Surrogate-model predictions

## RuAs2(001)/Sr2TiO4(110) junction
surrogate r2SCAN+rVV10 results
work of interfacial separation: 1 J/m²

## Hf3AlN(001)/SnNb2O6(100) junction
surrogate r2SCAN+rVV10 results
remark: this method failed a lab check: work of separation
work of interfacial separation: 1.72 J/m²

## Ta(100)/KO(110) junction
surrogate r2SCAN+rVV10 results
remark: this method failed a lab check: work of separation
work of interfacial separation: 2.02 J/m²

## TiTc(100)/Zr5Te6(11-20) junction
surrogate r2SCAN+rVV10 results
work of interfacial separation: 3.6 J/m²

## Cr2AlC(0001)/Ni3S2(21-31) junction
surrogate r2SCAN+rVV10 results
work of interfacial separation: 3.16 J/m²

## Fm-3m Co(110) on Pm-3n V3Sb(110)
surrogate r2SCAN+rVV10 results
work of interfacial separation: 5.49 J/m²

## PdCu3(110)/LiB3O5(100) junction
surrogate r2SCAN+rVV10 results
remark: this method failed a lab check: work of separation
work of interfacial separation: 0.8 J/m²

## PdGa(111)/LuPO4(100) junction
surrogate r2SCAN+rVV10 results
remark: this method failed a lab check: work of separation
work of interfacial separation: 0.65 J/m²

## HgCdTe2(001) [zincblende (100)]/SrSi6N8(100) junction
surrogate r2SCAN+rVV10 results
work of interfacial separation: 0.71 J/m²

## WSi2(001)/hexagonal CdSe(11-20) junction
surrogate r2SCAN+rVV10 results
remark: this method failed a lab check: work of separation
work of interfacial separation: 1.05 J/m²

## Co2FeAl(110)/NiSi2(110) junction
surrogate r2SCAN+rVV10 results
work of interfacial separation: 4.15 J/m²

## In(101) on Mo2N(001) (anti-anatase structure)
surrogate r2SCAN+rVV10 results
remark: this method has passed no lab check, and failed one on pairs that react
work of separation (WoS): 2.07 J/m²

## Hf2Ge(101)/TiSi2(010) (Fddd) junction
surrogate r2SCAN+rVV10 results
work of interfacial separation: 3.21 J/m²

## Pt(111)/cubic CdS(111)A junction
surrogate r2SCAN+rVV10 results
remark: this method failed a lab check: work of separation
work of interfacial separation: 1.92 J/m²

## PtIn2(111)/ScAs(100) junction
surrogate r2SCAN+rVV10 results
work of interfacial separation: 1.04 J/m²

## P-62m Pt2Ge(11-21) on Fd-3m SrPd2(111)
surrogate r2SCAN+rVV10 results
work of interfacial separation: 2.49 J/m²